A fitted model's guesses for real and hypothetical materials.

Compound & Space group & Case & Method & Remark & Result \\
\hline
cubic Ge3O9Ra2 & I23 & neutral Ge vacancy (V_Ge), Ge-rich limit & ML-DFT (r2SCAN) & - & E_form 7.6 eV \\
Mn2Ti3N5 & P4/mmm & (201) surface & ML-r2SCAN+U & - & surface energy γ 1.5 J m⁻² \\
a-SiO2/a-HfO2 (oxide layer: 75% Ge + 25% Na) & - & - & ML-DFT (r2SCAN) & a learned potential made the glass; this method failed a lab check; the HfO2 is largely crystalline & threshold voltage shift -0.55 V \\
orthorhombic Cd4S3Se & Pmn21 & Eu-for-Cd substitution (Eu_Cd), optimal growth conditions for forming the defect & ML-r2SCAN+rVV10 with HSE06 band edges & further charges may be stable & ΔH_f (E_F = E_VBM + E_g/2) 1.1 eV \\